Output of a DFT surrogate for known or invented materials (not calculations)

Task: estimate the ML-r²SCAN result for the neutral B vacancy ($\mathrm{V_{B}}$) in LaRh$_{2}$B$_{2}$C (space group I4/mmm, No. 139) (at the B-rich extreme).
Answer: defect formation enthalpy ΔH$_{f}$ 2.62 eV

Task: estimate the ML-r²SCAN result for Ca$_{3}$HfSi$_{2}$O$_{9}$ (space group R3, No. 146).
Answer: conduction-band effective mass 0.54 m₀

Q: What does ML-HSE06 give for ordered Sr$_{0.5}$Ca$_{0.5}$S (space group P4/mmm, No. 123)?
A: The predicted E$_{gap}$ is 3.45 eV.

Q: What does ML-r²SCAN give for the a-SiO$_{2}$/a-HfO$_{2}$ interface with Nb–Gd oxide interlayer (cation ratio 75:25) (remark: a learned potential made the glass; this method failed a lab check; the HfO2 is largely crystalline)?
A: The gate threshold voltage shift is -0.186 V.